# Machine-learning estimates for materials that may not exist

AgHgVO4 (C2, #5), (10-1) facet, from the bulk band edges by ML-r²SCAN → ionisation energy 6.63 eV